ML-r2SCAN meta-GGA predicts that Ni3Pt2 (P21/m) has a ratio of bulk modulus to shear modulus of 2.51. ML-r2SCAN meta-GGA predicts that tetragonal Sm₉Zn₄ (I4/m) has a ratio of bulk modulus to shear modulus of 2.37. ML-r2SCAN meta-GGA predicts that BrRuF6 (P-31c) has a ratio of bulk modulus to shear modulus of 1.81. ML-r2SCAN meta-GGA gives NbHf3In3N8 (R-3m) a ratio of bulk modulus to shear modulus of 1.76. ML-r2SCAN+U gives rhombohedral Fe₃Sb(AsO₄)₆ (R-3m) a ratio of bulk modulus to shear modulus of 1.55. ML-r2SCAN meta-GGA gives rhombohedral In₂TeS (R3m) a ratio of bulk modulus to shear modulus of 1.89. ML-r2SCAN+rVV10 predicts that monoclinic NiP₂S₆ (C2) has a ratio of bulk modulus to shear modulus of 1.66. ML-r2SCAN+rVV10 predicts that Fr8PdPt3I18Br6 (P21) has a ratio of bulk modulus to shear modulus of 2.03. ML-r2SCAN meta-GGA gives monoclinic La₂In₃Ni₂Zn (Cm) a ratio of bulk modulus to shear modulus of 2.52. ML-r2SCAN meta-GGA gives rhombohedral Mn₁₂Pt₅ (R32) a ratio of bulk modulus to shear modulus of 1.97. ML-r2SCAN meta-GGA gives Rh25Mo4 (I-43m) a ratio of bulk modulus to shear modulus of 2.03. ML-r2SCAN meta-GGA gives tetragonal BaY₁₉ (P4/mmm) a ratio of bulk modulus to shear modulus of 1.57. ML-r2SCAN meta-GGA predicts that monoclinic ScTi₄Mn (C2/m) has a ratio of bulk modulus to shear modulus of 1.90. ML-r2SCAN+rVV10 predicts that monoclinic Ca₃H₂As₂O₈ (C2/c) has a ratio of bulk modulus to shear modulus of 2.03. ML-r2SCAN meta-GGA gives orthorhombic LaSnGa₂ (Cmcm) a ratio of bulk modulus to shear modulus of 1.80. ML-r2SCAN+rVV10 predicts that Ga4TeSe3 (P63mc) has a ratio of bulk modulus to shear modulus of 1.61. ML-r2SCAN meta-GGA gives orthorhombic Ba₆MgZn₅ (Cmmm) a ratio of bulk modulus to shear modulus of 1.48. ML-r2SCAN meta-GGA gives ScAl3Cu3Au (P-3) a ratio of bulk modulus to shear modulus of 2.14. ML-r2SCAN meta-GGA gives K4SnS4 (P-1) a ratio of bulk modulus to shear modulus of 2.29. ML-r2SCAN meta-GGA gives cubic Nb₆PtGa (Pm-3) a ratio of bulk modulus to shear modulus of 2.34. ML-r2SCAN meta-GGA gives rhombohedral Sc₄IrPd₂In (R-3m) a ratio of bulk modulus to shear modulus of 2.97. ML-r2SCAN meta-GGA gives monoclinic HgRh₇Pb₁₆F₅₅ (Pc) a ratio of bulk modulus to shear modulus of 2.34. ML-r2SCAN meta-GGA predicts that tetragonal HfPd₅Zn₂ (I4/mmm) has a ratio of bulk modulus to shear modulus of 2.52. ML-r2SCAN meta-GGA predicts that orthorhombic YIrAl (Pbcm) has a ratio of bulk modulus to shear modulus of 2.97. ML-r2SCAN meta-GGA gives Sc8NiAu2 (C2/m) a ratio of bulk modulus to shear modulus of 2.12. ML-r2SCAN meta-GGA predicts that orthorhombic RhAu₂ (Cmce) has a ratio of bulk modulus to shear modulus of 4.42. ML-r2SCAN meta-GGA gives monoclinic PaAlZn₂Co₆Ni₂ (P2₁/m) a ratio of bulk modulus to shear modulus of 2.73. ML-r2SCAN meta-GGA predicts that Ir4ZnSn6 (I-42m) has a ratio of bulk modulus to shear modulus of 2.33. ML-r2SCAN meta-GGA gives tetragonal La₂Ir₃ZnAl₄ (P-4m2) a ratio of bulk modulus to shear modulus of 5.58. ML-r2SCAN meta-GGA gives tetragonal HfPd₄In₃ (P4/mmm) a ratio of bulk modulus to shear modulus of 3.38. ML-r2SCAN meta-GGA gives orthorhombic La₂CoRh (Amm2) a ratio of bulk modulus to shear modulus of 3.48. ML-r2SCAN meta-GGA gives cubic Sc₂CuSb (F-43m) a ratio of bulk modulus to shear modulus of 2.22.